Estimated by a model fitted to DFT

Task: estimate the estimated r2SCAN+rVV10 result for TaN(101̄0) (P6̄m2) grown on HfSiO₄(110) (I4₁/amd) (remark: this method failed a lab check: work of separation).
Answer: work of separation 1 J/m²

Q: What does estimated r2SCAN+rVV10 give for LaRu₂(111) (Fd3̄m) grown on Os(101̄1) (P6₃/mmc)?
A: The work of separation is 3.9 J/m².

Q: What does estimated r2SCAN+rVV10 give for NiAl(110) (Pm3̄m) grown on Cu₂CdSnS₄(001) (I4̄2m) (remark: this method failed a lab check: work of separation)?
A: The work of separation is 1 J/m².

Task: estimate the estimated r2SCAN+rVV10 result for LiH(100) (Fm3̄m) grown on BiOF(001) (P4/nmm).
Answer: work of separation 0.6 J/m²

Q: What does estimated r2SCAN+rVV10 give for TiO₂(110) (P4₂/mnm) grown on Sr₄As₂O(110) (I4/mmm)?
A: The work of separation is 1 J/m².

Task: estimate the estimated r2SCAN+rVV10 result for CrN(100) (Fm3̄m) grown on Cu₂CdGeSe₄(001) (I4̄2m).
Answer: work of separation 1 J/m²

Q: What does estimated r2SCAN+rVV10 give for LaZn₅(112̄1) (P6/mmm) grown on Sn(100) (I4₁/amd)?
A: The work of separation is 1.7 J/m².

Q: What does estimated r2SCAN+rVV10 give for R-3m KHoS2(0001) on P-3m1 MgI2(0001)?
A: The work of separation is 0.2 J/m².

Q: What does estimated r2SCAN+rVV10 give for Ti₂AlC(0001) (P6₃/mmc) grown on HfO₂(101) (P4₂/nmc) (remark: this method failed a lab check: work of separation)?
A: The work of separation is 2.5 J/m².

Q: What does estimated r2SCAN+rVV10 give for PrMg(100) (Pm3̄m) grown on IrO₂(101) (P4₂/mnm)?
A: The work of separation is 5.1 J/m².

Q: What does estimated r2SCAN+rVV10 give for ZrC(100) (Fm3̄m) grown on SrAg₅(101̄0) (P6/mmm)?
A: The work of separation is 1.4 J/m².

Task: estimate the estimated r2SCAN+rVV10 result for I41/amd Mo2N(001) on Pm-3m RbCaF3(100) (remark: this method failed a lab check: work of separation).
Answer: work of separation 1.4 J/m²

Q: What does estimated r2SCAN+rVV10 give for Ru₂B₃(101̄2) (P6₃/mmc) grown on Ca(100) (Fm3̄m)?
A: The work of separation is 2.8 J/m².

Task: estimate the estimated r2SCAN+rVV10 result for LaRh₂(100) (Fd3̄m) grown on GaAs(100) (F4̄3m) (remark: this method failed a lab check: work of separation).
Answer: work of separation 3.4 J/m²

Task: estimate the estimated r2SCAN+rVV10 result for CaMoO₄(112) covered by Al(001) (remark: this method failed a lab check: a work of adhesion's change between two substrates).
Answer: work of separation 0.7 J/m²

Task: estimate the estimated r2SCAN+rVV10 result for Nb₃B₄(001) (Immm) grown on PrH₂(111) (Fm3̄m).
Answer: work of separation 2.6 J/m²

Task: estimate the estimated r2SCAN+rVV10 result for Fd-3m TiW(100) [bcc (100)] on F-43m HfPdSn(100) (remark: this method failed a lab check: work of separation).
Answer: work of separation 3.1 J/m²

Q: What does estimated r2SCAN+rVV10 give for Ca₃GeO(121) (Imma) grown on Ca₃SiO(001) (Pnma)?
A: The work of separation is 2 J/m².

Q: What does estimated r2SCAN+rVV10 give for Pnma Mg2SiO4(100) on Pmn21 Cu2CdSiS4(110)?
A: The work of separation is 0.6 J/m².

Task: estimate the estimated r2SCAN+rVV10 result for YVO₄(100) covered by Au(001) (remark: this method failed a lab check: a work of adhesion's change between two substrates).
Answer: work of separation 0.6 J/m²

Q: What does estimated r2SCAN+rVV10 give for ZrGe(010) (Pnma) grown on BaMoO₄(101) (I4₁/a) (remark: this method failed a lab check: work of separation)?
A: The work of separation is 1.1 J/m².

Task: estimate the estimated r2SCAN+rVV10 result for Hf(101̄1) (P6₃/mmc) grown on Ba₄As₂O(110) (I4/mmm) (remark: this method failed a lab check: work of separation).
Answer: work of separation 1.1 J/m²

Q: What does estimated r2SCAN+rVV10 give for W(100) (Im3̄m) grown on W₅Si₃(100) (I4/mcm)?
A: The work of separation is 3.9 J/m².

Task: estimate the estimated r2SCAN+rVV10 result for P63/mmc Hf(10-10) on P4/mbm Hf3Ge2(111).
Answer: work of separation 3.8 J/m²